Learned estimates of DFT results for possibly hypothetical materials

Formula	Symmetry	Theory	Estimated VBM–CBM gap [eV]
Ti₄V₂Si₂B₂O₁₅	Ama2	ML-hybrid DFT (HSE06)	1.7